# A fitted model's guesses for known or invented materials

- AgNiRhF6 (P-31c), at 300 K: ML-r2SCAN+U frequency below which phonons contribute 50% of κ_L 47.1 cm-1
- tetragonal Mg18In3Si2Ni13 (I-4m2): ML-r²SCAN real part of the dielectric constant at a wavelength of 633 nm -5.4